Estimates, from a fitted model

# ML-estimated maximum zone-centre phonon frequency [cm-1]; ML-estimated formation enthalpy [eV/atom]
Mg2As1.55P0.45O7: 1117, -2.3
Eu$_2$S$_3$: 283, -2.2
Ti$_{0.1}$Hf$_{1.9}$CN$_4$: 2119, -1.2
Rb$_2$Ba(RuO$_3$)$_2$ [R-3m, no. 166]: 690, -1.8
Li2PtC2: 1855, -0.17
Tl$_2$CoBr$_4$: 203, -0.8
Si$_2$O$_2$Gd: 692, -2.2
Ba6SiGe6N2O13: 947, -2.3
Rb$_2$ReH$_9$: 2013, -0.24
Rb$_2$WF$_6$ [Fm-3m, no. 225]: 594, -2.9
CaTi$_3$NiO$_8$: 795, -3.0
Mg$_2$As$_{1.4}$P$_{0.6}$O$_7$: 1143, -2.4
NaCoPHO5: 2346, -2.0
P3Sr5: 240, -1.1
Rb$_2$NaMn(CN)$_6$: 2127, -0.20
GeNb$_4$S$_8$: 442, -1.1